Approximate values from a learned model for real and hypothetical materials (not calculations):

Q: What does ML-r2SCAN meta-GGA give for Al30Zn2In3Co5 (space group I41/a, tetragonal)?
A: The bandgap calculated with spin–orbit coupling (SOC) is 0.01 eV.